# Neural-network predictions for real and hypothetical materials (not first-principles results)

a-Y₀.₇Sc₀.₃O₁.₅ in contact with InP by ML-r2SCAN with hybrid band edges (remark: a learned potential made the glass; this method failed a lab check) → conduction-band offset ΔEc (barrier for electrons) 2.47 eV
amorphous BLaO3 on InGaAs2 by ML-r2SCAN with hybrid band edges (remark: a learned potential made the glass; this method failed a lab check) → conduction-band offset ΔEc (barrier for electrons) 3.51 eV